{"formula": "KCuP2O7", "sg": "P21/c, no. 14", "xc": "ML-r2SCAN+U", "elastic constant (C13) [GPa]": 27}
{"formula": "IrMo3Se2S6", "sg": "P-6m2, no. 187", "xc": "ML-r2SCAN+rVV10 and r2SCAN", "elastic constant (C13) [GPa]": 13}
{"formula": "EuZrS3", "sg": "Pnma", "xc": "ML-DFT-r2SCAN", "elastic constant (C13) [GPa]": 51}
{"formula": "BaSi7Sb8Se8", "sg": "R3m, no. 160", "xc": "ML-r2SCAN+rVV10", "elastic constant (C13) [GPa]": 15}
{"formula": "CaYSc3", "sg": "C2/m", "xc": "ML-DFT-r2SCAN", "elastic constant (C13) [GPa]": 20}
{"formula": "Fe4Pt5Li", "sg": "P4/mmm, no. 123", "xc": "ML-DFT-r2SCAN", "elastic constant (C13) [GPa]": 154}
{"formula": "LaCl2F", "sg": "C2/c", "xc": "ML-DFT-r2SCAN", "elastic constant (C13) [GPa]": 32}
{"formula": "SnTl2", "sg": "I4/mcm, no. 140", "xc": "ML-DFT-r2SCAN", "elastic constant (C13) [GPa]": 33}
{"formula": "Zr3PtN8O28", "sg": "P1", "xc": "ML-r2SCAN+rVV10", "elastic constant (C13) [GPa]": 21}
{"formula": "CuMg2S3", "sg": "P63/mcm, no. 193", "xc": "ML-DFT-r2SCAN", "elastic constant (C13) [GPa]": 39}
{"formula": "C6H8BaO10Se2", "sg": "P-1", "xc": "ML-r2SCAN+rVV10", "elastic constant (C13) [GPa]": 22}
{"formula": "La2Rh2Mo3", "sg": "C2/m, no. 12", "xc": "ML-DFT-r2SCAN", "elastic constant (C13) [GPa]": 93}
{"formula": "Ti4RhPd", "sg": "P4/mmm, no. 123", "xc": "ML-DFT-r2SCAN", "elastic constant (C13) [GPa]": 130}
{"formula": "AgNiGa5", "sg": "C2/m, no. 12", "xc": "ML-DFT-r2SCAN", "elastic constant (C13) [GPa]": 64}
{"formula": "Y2TeS", "sg": "R-3m, no. 166", "xc": "ML-r2SCAN+rVV10", "elastic constant (C13) [GPa]": 60}
{"formula": "Sc2IrO", "sg": "R-3m, no. 166", "xc": "ML-DFT-r2SCAN", "elastic constant (C13) [GPa]": 110}
{"formula": "La2AlGaAs3Pt4Au", "sg": "P-4m2, no. 115", "xc": "ML-DFT-r2SCAN", "elastic constant (C13) [GPa]": 117}
{"formula": "SrRh3Ni2", "sg": "P6/mmm, no. 191", "xc": "ML-DFT-r2SCAN", "elastic constant (C13) [GPa]": 103}
{"formula": "Rh2Pd13", "sg": "P4/mmm, no. 123", "xc": "ML-DFT-r2SCAN", "elastic constant (C13) [GPa]": 156}
{"formula": "V2Pd2C", "sg": "R-3m, no. 166", "xc": "ML-DFT-r2SCAN", "elastic constant (C13) [GPa]": 135}
{"formula": "CuFe2Mo3O12", "sg": "P-1, no. 2", "xc": "ML-r2SCAN+U", "elastic constant (C13) [GPa]": 39}
{"formula": "SrAgBiO3", "sg": "P21/m", "xc": "ML-r2SCAN+rVV10", "elastic constant (C13) [GPa]": 36}
{"formula": "Ti2Al3Zn2Rh8", "sg": "Pm, no. 6", "xc": "ML-DFT-r2SCAN", "elastic constant (C13) [GPa]": 148}
{"formula": "Ta5GaSn3", "sg": "P63/mcm, no. 193", "xc": "ML-DFT-r2SCAN", "elastic constant (C13) [GPa]": 95}